Approximate values from a learned model for known or invented materials (not calculations):

Crystal & Theory & Remark & Hole barrier from the first layer into the second [eV] \\
\hline
interface of β-Al0.75Ga1.25O3 with β-Al0.75In0.5Ga0.75O3 grown on β-Al0.75Ga1.25O3(010) & an ML model of a dielectric-dependent hybrid with spin–orbit coupling & this method failed a lab check & -0.08 \\
interface of β-Al0.75In0.25GaO3 with β-Al0.25In0.5Ga1.25O3 grown on β-Al0.75In0.5Ga0.75O3(010) & an ML model of a dielectric-dependent hybrid with spin–orbit coupling & this method failed a lab check & -0.08 \\
Sr0.5Pb0.5Sn0.5Ti0.5O3/NaSbO3 on K0.5Ag0.5Ta0.75Sb0.25O3(001) & an ML model of a dielectric-dependent hybrid with spin–orbit coupling & this method failed a lab check & 1.45 \\
PbZr0.5Ge0.5O3/Ba0.5Pb0.5TiO3 on LSAT(001) & an ML model of a dielectric-dependent hybrid with spin–orbit coupling & this method failed a lab check & -0.21 \\
interface of LaScO3 with Ba0.5Sr0.5Hf0.25Ti0.75O3 grown on KTa0.75Nb0.25O3(001) & an ML model of a dielectric-dependent hybrid with spin–orbit coupling & this method failed a lab check & -0.10 \\
interface of LaScO3 with LaGa0.75Sc0.25O3 grown on GdScO3(001) & an ML model of a dielectric-dependent hybrid with spin–orbit coupling & this method failed a lab check & 0.07 \\
PbZr0.25Ge0.75O3/SrGeO3 on KTaO3(001) & an ML model of a dielectric-dependent hybrid with spin–orbit coupling & this method failed a lab check & 0.63 \\
interface of β-Al0.75Ga1.25O3 with β-Al0.75In0.5Ga0.75O3 grown on β-Al0.25Ga1.75O3(001) & an ML model of a dielectric-dependent hybrid with spin–orbit coupling & this method failed a lab check & -0.22 \\